CsY(SeO₃)₂ (Pnma, no. 62), (101) surface, from the bulk band edges
functional: ML-HSE06
ionization potential: 6.44 eV